Approximate values from a learned model for possibly hypothetical materials

With ML-r2SCAN meta-GGA, we obtain for Mg2Ag9Sb in P4/mmm a resistivity times mean free path of 13.7 ×10⁻¹⁶ Ω m². With ML-r²SCAN+rVV10, we obtain for Y4PtAgSe2 in P2/m a resistivity times mean free path of 21.9 ×10⁻¹⁶ Ω m². With ML-r2SCAN meta-GGA, we obtain for Y2NiRhAl in Imm2 a resistivity times mean free path of 14.8 ×10⁻¹⁶ Ω m². Calculations on HfZr4ScB4Ru10 in R3m with ML-r2SCAN meta-GGA yield a resistivity times mean free path of 15.4 ×10⁻¹⁶ Ω m². With ML-r2SCAN meta-GGA, we obtain for CeNiBi in P63/mmc a resistivity times mean free path of 127 ×10⁻¹⁶ Ω m². Calculations on RhPt3Mg4 in P4/mmm with ML-r2SCAN meta-GGA yield a resistivity times mean free path of 15.5 ×10⁻¹⁶ Ω m². Calculations on ordered Ge3MnSe1.5S0.5 in C2/m with ML-r2SCAN meta-GGA yield a resistivity times mean free path of 45.5 ×10⁻¹⁶ Ω m². With ML-r2SCAN meta-GGA, we obtain for La5IrZn4 in P4/mmm a resistivity times mean free path of 16.0 ×10⁻¹⁶ Ω m². With ML-r2SCAN meta-GGA, we obtain for Ca4Mg3Ga2 in P-3m1 a resistivity times mean free path of 22.1 ×10⁻¹⁶ Ω m². With ML-r2SCAN meta-GGA, we obtain for Yb4Rh7As6 in Im-3m a resistivity times mean free path of 21.9 ×10⁻¹⁶ Ω m². Calculations on Ca4MgSn4As4Pt3 in P4/mmm with ML-r2SCAN meta-GGA yield a resistivity times mean free path of 24.0 ×10⁻¹⁶ Ω m². Calculations on Zr6ZnCd2N2 in I-4 with ML-r2SCAN meta-GGA yield a resistivity times mean free path of 27.6 ×10⁻¹⁶ Ω m². With ML-r2SCAN meta-GGA, we obtain for Sc11Ir4Sn9 in Cmmm a resistivity times mean free path of 27.5 ×10⁻¹⁶ Ω m². Calculations on La2Cu4P3 in I-4m2 with ML-r2SCAN meta-GGA yield a resistivity times mean free path of 28.6 ×10⁻¹⁶ Ω m². Calculations on Ba5PtZn4 in P4/mmm with ML-r2SCAN meta-GGA yield a resistivity times mean free path of 17.6 ×10⁻¹⁶ Ω m². With ML-r2SCAN meta-GGA, we obtain for ordered CaMg0.2Zn0.8 in P4/mmm a resistivity times mean free path of 12.1 ×10⁻¹⁶ Ω m². Calculations on Ti2AlInB6C in P3m1 with ML-r2SCAN meta-GGA yield a resistivity times mean free path of 21.2 ×10⁻¹⁶ Ω m². Calculations on ScAlSi2 in Cmcm with ML-r2SCAN meta-GGA yield a resistivity times mean free path of 16.7 ×10⁻¹⁶ Ω m². With ML-r²SCAN+rVV10, we obtain for Zn6Pd2In in P-31m a resistivity times mean free path of 11.0 ×10⁻¹⁶ Ω m². Calculations on Nb2Rh3Pt3 in Pmmm with ML-r2SCAN meta-GGA yield a resistivity times mean free path of 14.8 ×10⁻¹⁶ Ω m². Calculations on Fe2GaAl6 in C2/m with ML-r2SCAN meta-GGA yield a resistivity times mean free path of 27.1 ×10⁻¹⁶ Ω m². Calculations on Ta12In3As in Pmmm with ML-r2SCAN meta-GGA yield a resistivity times mean free path of 13.3 ×10⁻¹⁶ Ω m². Calculations on Ba2Sn6IrAu4 in Pnma with ML-r2SCAN meta-GGA yield a resistivity times mean free path of 27.3 ×10⁻¹⁶ Ω m². Calculations on Sc3Pd4Si4 in Imm2 with ML-r2SCAN meta-GGA yield a resistivity times mean free path of 24.8 ×10⁻¹⁶ Ω m².